Calculated results with some random noise added

Q: What does approximate HSE06 give for substitutional tungsten on the hafnium sublattice in polar orthorhombic HfO2?
A: The ε(+2/+1) above the valence band maximum is 2.35 eV.

Q: What does approximate HSE06 give for a fluorine interstitial beside boron substituting for carbon in 4H-SiC (P63mc) (remark: B_C–F_i(+4) may not be converged)?
A: The transition level for +4/+2 relative to the VBM is 0.05 eV.